Rough figures, taken from calculations and perturbed at random

Crystal  Space group  Case  Functional  Remark  Result
SiC  -  Ru(i) carrying total charge 0, 4H  approximate r2SCAN  -  hopping barrier for long-range diffusion (within the (0 0 1) plane) 1.56 eV
crystalline InGaZnO4, with Ga and Zn ordered in rows  -  Br interstitial [+1]  approximate HSE06  -  rate-limiting migration barrier (along [0 1 0]) 0.89 eV
Al2O3  C2/m  +1 state of interstitial Ru atoms, θ-phase, unpaired electrons: 1  approximate r2SCAN  -  activation energy for migration (along [0 1 0]) 0.21 eV
Cu2O  Pn-3m  Hf atom at an interstitial site with charge +2, cuprite  approximate r2SCAN  At the lowest form or the saddle a carrier is only weakly bound, and spreads over much of the supercell; The lowest form's or the saddle's largest moves, in the smaller cell and then in HSE06, add up to over 0.8 Å, so HSE06's value is less sure; At the highest saddle the closed shell isn't the lowest electronic state  migration energy (in all three dimensions) 0.62 eV
La2O3  P-3m1  Zn_i^0, hexagonal  approximate r2SCAN  -  kinetic barrier to long-range diffusion (within the (0 0 1) plane) 0.69 eV
bulk 2H-WS2  -  interstitial Ti carrying total charge +2, unpaired electrons: 2  approximate r2SCAN  r2SCAN's barrier changed by -0.15 eV from the smaller supercell to the larger, so it may not be converged in the cell's size  rate-limiting migration barrier (within the (0 0 1) plane) 0.55 eV
AlN  P63mc  O atom at an interstitial site with charge -2, wurtzite  approximate HSE06  -  migration energy (within the (0 0 1) plane) 1.69 eV
SrTiO3  I4/mcm  interstitially diffusing Na in the +1 charge state, tetragonal  approximate r2SCAN  -  hopping barrier for long-range diffusion (in all three dimensions) 0.95 eV
Ru  -  interstitial C, hcp  approximate r2SCAN  -  long-range migration barrier (along [0 0 1]) 1.44 eV
LaAlO3  R-3c  interstitially diffusing Sn with charge 0, rhombohedral  approximate HSE06  r2SCAN's barrier changed by -0.60 eV from the smaller supercell to the larger, so it may not be converged in the cell's size  activation energy for migration (in all three dimensions) 1.3 eV
Y2O3  Ia-3  In migration by the interstitial mechanism, bixbyite, charge +1  approximate r2SCAN  -  long-range migration barrier (in all three dimensions) 1.42 eV
monoclinic ZrO2  -  interstitial Mg carrying total charge +2  approximate HSE06  -  migration barrier (in all three dimensions) 1.85 eV
ZnSe  -  -2 state of Mg on Zn moving with a neighbouring V_Zn, zinc-blende  approximate r2SCAN  -  migration enthalpy (in all three dimensions) 1.17 eV
silicon  -  mobile interstitial Pd [0]  approximate r2SCAN  -  hopping barrier for long-range diffusion (in all three dimensions) 0.62 eV
zinc-blende CdTe  -  Fe interstitial, q = +2, unpaired electrons: 4  approximate r2SCAN  The search reached its limit of time before it had tried every likely hop, so a lower path is likelier than usual  hopping barrier for long-range diffusion (in all three dimensions) 0.21 eV
TiO2  -  H interstitial with charge +1, rutile  approximate HSE06  The test that the top is a first-order saddle didn't settle  activation energy for migration (along [0 0 1]) 1.11 eV